The following values are all machine-learning estimates of the named functional's results, rather than calculations or measurements. Some random noise has been added.

With the surrogate r²SCAN+rVV10 functional, the film-substrate work of separation (including relaxation, with the impurity remaining on the surface where it is more stable) for CoAl(110) in contact with Co-terminated CoSi(111) across an interface containing 9.8e14 atoms/cm² of Al (remark: this method has passed no lab check, and failed one on pairs that react) works out to 3.3 J/m².
In surrogate r²SCAN+rVV10, the relaxed adhesion energy (work per area to split the interface, minimized over which surface keeps the impurity) associated with the Nb(110)/LiTaO3(10-10) interface after the addition of 10.7 F atoms per square nanometre (remark: this method failed a lab check: a work of adhesion's change between two substrates) is 1.1 J/m².
In this work, the work of separation (relaxed separated slabs minus the joined interface, per unit area, with the impurity on its preferred side) for Ta-terminated Ta2B(001) coated with Y(0001), with an amount of H equivalent to 1.08 ML at the boundary (remark: this method has passed no lab check, and failed one on pairs that react) at the surrogate r²SCAN+rVV10 level is about 2.5 J/m².
The surrogate r²SCAN+rVV10 work of separation (relaxed, with the impurity staying on whichever surface gives the lower energy) for La2SiO5(100) coated with Co(0001), with H at a coverage of 0.50 ML at the boundary (remark: this method failed a lab check: a work of adhesion's change between two substrates) is about 0.6 J/m².
The surrogate r²SCAN+rVV10 functional places the relaxed film-substrate work of separation for the Ag(001)/Si-terminated V3Si(111) stack with O at an areal density of 8.8 nm^-2 between the layers (remark: this method has passed no lab check, and failed one on pairs that react) at about 1.1 J/m².
According to surrogate r²SCAN+rVV10, the interfacial work of separation (both surfaces relaxed, impurity retained by the one that binds it more strongly) for In(101) on tetragonal zirconia-structured ZrO2(001) with 2.9e14 atoms/cm² of C between them (remark: this method failed a lab check: a work of adhesion's change between two substrates) equals about 0.52 J/m².
The surrogate DFT (r2SCAN) value of the relaxed work of separation for a film of Tl(0001) on MoB2(01-12) with 13.9 Cl atoms per square nanometre at the interface (remark: not checked against measurements) is 1.7 J/m².
At the surrogate DFT (r2SCAN) level, the film-substrate work of separation (including relaxation, with the impurity remaining on the surface where it is more stable) for the Sn(100)/TaC(001) stack with 3.7 atoms of O per square nanometre between the layers (remark: not checked against measurements) is about 0.3 J/m².
